Source of all values: a machine-learned model estimating the named method's output, not calculations or measurements. Some random noise has been added.

For the first-neighbour pair formed by Ta on the Al sublattice and W at an interstitial site in α-Al2O3, the ML-predicted HSE06 defect-pair binding energy (all species neutral, positive for attraction) is 2.2 eV.
For one H atom in place of a host C atom and Bi at a site normally held by C on neighbouring sites in 4H-SiC, the ML-predicted HSE06 pair dissociation energy (energy needed to split the neutral pair into isolated neutral defects) is about 3.6 eV.
ML-predicted r2SCAN segregation energy (dopant energy at the best interface site minus that inside the semiconductor) for the TiPt3 (relaxed from COD 1539263)/Si(111) heterointerface hosting substitutional Al (remark: an idealized interface): -1.6 eV.
The short answer is that the ML-predicted HSE06 association energy (energy released on pairing, with all species neutral) for the nearest-neighbour configuration of substitutional Pd on the Ge site and Re on the Ge sublattice in SiGe, ordered as zinc blende (the real alloy is random) is 0.9 eV.
Based on ML-predicted HSE06, the neutral-state binding energy for the nearest-neighbour configuration of a single C atom replacing O and substitutional Pt on the Ge site in GeO2 (P42/mnm) is estimated at about 1.6 eV.
ML-predicted r2SCAN+rVV10 relaxed film-substrate work of separation for the Au(001)/IrO2(100) (rutile structure) boundary decorated with Mn at a dose of 8.3e14 cm^-2 (remark: this method has passed no lab check, and failed one on pairs that react): about 2.1 J/m².
The ML-predicted r2SCAN result for the solute segregation energy (energy with the dopant at its preferred interface site less that with it in the semiconductor) of Al at an interstitial site at the plane of contact between TiCr2 (relaxed from COD 1525361) and Si(111) (remark: an idealized interface) is -2.2 eV.
Checked the ML-predicted HSE06 stepwise interstitial binding energy for a vacancy whose nearest neighbours include one Zn in Si after capturing a single Nb interstitial (remark: all defects neutral) and got 2.7 eV.
What does ML-predicted HSE06 give for the defect-defect binding energy of Na on the Ge sublattice and a single Na atom replacing Si side by side in SiGe (F-43m) (remark: all defects neutral)? 2.9 eV.
Property: impurity-modified work of separation; system: Ag(111) on α-cristobalite-type SiO2(001) with 2.8 atoms/nm² of S between them (remark: this method failed a lab check: a work of adhesion's change between two substrates); ML-predicted r2SCAN+rVV10 value: 1.6 J/m2.
In ML-predicted r2SCAN, the relaxed work of separation (impurity left on the energetically preferred surface) associated with Ag(001) in contact with SnO2(101) (rutile structure) across an interface containing 10.4 C atoms per square nanometre (remark: not checked against measurements) is 0.4 J/m2.
Estimated interstitial trapping energy for a complex of one vacancy and one C on adjoining lattice sites in Si with the B_i defect attached (remark: all defects neutral) (ML-predicted HSE06): 6.37 eV.
Within the ML-predicted HSE06 approximation, the pair binding energy for Ge (Fd-3m) containing a single Na atom replacing Ge and Re on a host lattice site as nearest neighbours (remark: all defects neutral) takes the value about 2.0 eV.
Evaluating the relaxed adhesion energy (work per area to split the interface, minimized over which surface keeps the impurity) for fluorite-type CdF2(111) covered first with 4.8e14 B atoms per square centimetre and then with Pd(001) (remark: not checked against measurements) with ML-predicted r2SCAN gives 0.5 J/m2.
According to ML-predicted HSE06, the binding energy (neutral pair relative to its separate neutral parts, positive if bound) for Sc at a site normally held by Cu and a single Cu vacancy in adjacent positions in the Cu2O (Pn-3m) lattice equals 3.0 eV.
[ML-predicted HSE06] The neutral-state binding energy for the centre in wurtzite BeO resulting from the capture of the C interstitial by the V_Be defect is about 8.6 eV.
Turning to one As atom in place of a host Ge atom with Ca at a site normally held by Ge as its nearest neighbour in SiGe (remark: all defects neutral), the ML-predicted HSE06 pair binding energy amounts to 1.33 eV.
